## Cs$_{7}$Br$_{12}$Cl (R$\bar{3}$)
ML-r2SCAN+rVV10 shifted to the HSE06 gap results
photon energy hν at the 10 per micron onset of direct absorption: 3.2 eV

## PbAl$_{2}$O$_{4}$ (Ama2)
ML-r2SCAN shifted to the HSE06 gap results
photon energy hν at the 10 per micron onset of direct absorption: 5.5 eV

## MgReF$_{6}$ (C2/m)
ML-r2SCAN shifted to the HSE06 gap results
photon energy hν at the 10 per micron onset of direct absorption: 7.0 eV

## La7FeAl8O24 (Pm-3m)
ML-r2SCAN shifted to the HSE06 gap results
photon energy hν at the 10 per micron onset of direct absorption: 5.1 eV

## Sr2VSe4 (P21/m)
ML-r2SCAN+rVV10 shifted to the HSE06 gap results
photon energy hν at the 10 per micron onset of direct absorption: 1.7 eV

## Ca$_{4}$MnGa$_{3}$Si$_{10}$O$_{30}$ (P1)
ML-r2SCAN+U shifted to the HSE06 gap results
photon energy hν at the 10 per micron onset of direct absorption: 6.2 eV

## LuInS$_{3}$ (P4$_{2}$/mnm)
ML-r2SCAN shifted to the HSE06 gap results
photon energy hν at the 10 per micron onset of direct absorption: 3.6 eV

## Hg$_{3}$Ta$_{4}$O$_{12}$ (P$\bar{1}$)
ML-r2SCAN shifted to the HSE06 gap results
photon energy hν at the 10 per micron onset of direct absorption: 3.7 eV

## Ca$_{4}$Hf$_{2}$O$_{7}$F$_{2}$ (P2$_{1}$/c)
ML-r2SCAN shifted to the HSE06 gap results
photon energy hν at the 10 per micron onset of direct absorption: 6.8 eV

## TaPBr$_{4}$F$_{4}$ (Fdd2)
ML-r2SCAN+rVV10 shifted to the HSE06 gap results
photon energy hν at the 10 per micron onset of direct absorption: 3.9 eV

## KSr$_{2}$PaO$_{5}$ (Immm)
ML-r2SCAN shifted to the HSE06 gap results
photon energy hν at the 10 per micron onset of direct absorption: 5.9 eV

## K$_{2}$SnZn(NO$_{2}$)$_{6}$ (Fm$\bar{3}$)
ML-r2SCAN+U shifted to the HSE06 gap results
photon energy hν at the 10 per micron onset of direct absorption: 4.2 eV

## Ag4Mo3WO14 (P-1)
ML-r2SCAN shifted to the HSE06 gap results
photon energy hν at the 10 per micron onset of direct absorption: 3.8 eV

## Cs2TlGeS3 (P21)
ML-r2SCAN+rVV10 shifted to the HSE06 gap results
photon energy hν at the 10 per micron onset of direct absorption: 3.1 eV

## KRaUAs$_{3}$ (C2/c)
ML-r2SCAN shifted to the HSE06 gap results
photon energy hν at the 10 per micron onset of direct absorption: 1.5 eV

## RbNaCdTe$_{2}$ (I$\bar{4}$m2)
ML-r2SCAN+rVV10 shifted to the HSE06 gap results
photon energy hν at the 10 per micron onset of direct absorption: 3.0 eV